Estimates, from a fitted model

So the ML-estimated band gap of MgSn0.05Si0.95As2 is 1.66 eV.
So the ML-estimated band gap of Rb1.85Eu0.15PdC2 is 2.53 eV.
So the ML-estimated band gap of Al0.68Dy1.32O3 is 4.62 eV.
So the ML-estimated band gap of CsBiTe2 is 0.50 eV.
So the ML-estimated band gap of LiIn3(ClO2)2 is 3.78 eV.
So the ML-estimated band gap of BaRhO2 is 1.30 eV.
So the ML-estimated band gap of BaAg2SnTe4 is 1.26 eV.
So the ML-estimated band gap of Rb2HgS2 (Pbam) is 2.91 eV.